Machine-learning estimates, not calculations

- P213 PdGa(100) on P63/mmc LiNbO2(0001): estimated r²SCAN+rVV10 (remark: this method failed a lab check: work of separation) work of separation 1.11 J/m²
- trigonal CaMg$_{2}$Sb$_{2}$(10$\bar{1}$1)/hexagonal BaAgP(10$\bar{1}$0) junction: estimated r²SCAN+rVV10 work of separation 0.83 J/m²
- Pm-3n Cr3Si(110) on F-43m ZnS(110): estimated r²SCAN+rVV10 (remark: this method failed a lab check: work of separation) work of separation 2.56 J/m²
- orthorhombic YCuS$_{2}$(100)/B1 MgO(100) junction: estimated r²SCAN+rVV10 work of separation 0.39 J/m²
- Li(110)/β-silicon nitride-structured Si$_{3}$N$_{4}$(10$\bar{1}$0) interface: estimated r²SCAN+rVV10 (remark: this method failed its lab check) work of separation 1.8 J/m²
- face-centered cubic Au(100)/orthorhombic PtGeSe(100) junction: estimated r²SCAN+rVV10 (remark: this method failed a lab check: work of separation) work of separation 1.71 J/m²
- I-42m Cu2ZnGeSe4(001) on I4/mcm AgAuF4(100): estimated r²SCAN+rVV10 work of separation 0.51 J/m²
- P4/mmm TiAl(101) on Pnma TiSi(210): estimated r²SCAN+rVV10 work of separation 3.07 J/m²
- Ti(0001)/RuO$_{2}$(100) interface: estimated r²SCAN+rVV10 (remark: this method has passed no lab check, and failed one on pairs that react) work of separation 7.75 J/m²
- Pnma SrTa2O6(100) on P4/nmm SrTiN2(001): estimated r²SCAN+rVV10 work of separation 0.88 J/m²
- orthorhombic ZrSi(010)/cubic HfW$_{2}$(111) junction: estimated r²SCAN+rVV10 work of separation 4.73 J/m²
- cubic PbTe(110)/monoclinic CuNbO$_{3}$(110) junction: estimated r²SCAN+rVV10 work of separation 0.67 J/m²
- cubic FeNi$_{3}$(100)/tetragonal NbRu(101) junction: estimated r²SCAN+rVV10 work of separation 4.99 J/m²
- R3m GeTe(11-20) on I-42d CuAlTe2(110): estimated r²SCAN+rVV10 work of separation 0.74 J/m²
- Im-3m Ta(110) on Pnma Pd3B(001): estimated r²SCAN+rVV10 work of separation 4.28 J/m²
- hexagonal Hf$_{2}$S(10$\bar{1}$2)/tetragonal MgSiAs$_{2}$(110) junction: estimated r²SCAN+rVV10 (remark: this method failed a lab check: work of separation) work of separation 2.59 J/m²